SrZn3Te4 in I-42m
functional: ML-r2SCAN+rVV10 and r2SCAN
electron-polaron binding energy Eb: 11 meV

Zn3Se2O in Cc
functional: ML-r2SCAN
electron-polaron binding energy Eb: 19 meV

Ba2Pr2Zr2ZnO10 in P-1
functional: ML-r2SCAN
electron-polaron binding energy Eb: 208 meV

B2Mg3N4 in P2/c, no. 13
functional: ML-r2SCAN
electron-polaron binding energy Eb: 108 meV

In2SnTe in I-42d, no. 122
functional: ML-r2SCAN+rVV10 and r2SCAN
electron-polaron binding energy Eb: 0 meV

BaO9Si4 in P-6c2, no. 188
functional: ML-r2SCAN
electron-polaron binding energy Eb: 187 meV

BCKSe in P21/c, no. 14
functional: ML-r2SCAN+rVV10 and r2SCAN
electron-polaron binding energy Eb: 68 meV

CaMgSSe2TeZn2 in R3m, no. 160
functional: ML-r2SCAN+rVV10 and r2SCAN
electron-polaron binding energy Eb: 23 meV

Ca2O8Te3 in C2/c, no. 15
functional: ML-r2SCAN
electron-polaron binding energy Eb: 270 meV

CaGa2N4Si in I-42m, no. 121
functional: ML-r2SCAN
electron-polaron binding energy Eb: 61 meV

BaCaAlBiTe5 in R-3c
functional: ML-r2SCAN+rVV10 and r2SCAN
electron-polaron binding energy Eb: 21 meV

CaGe4Mg6Sr in Fm-3m, no. 225
functional: ML-r2SCAN
electron-polaron binding energy Eb: 9 meV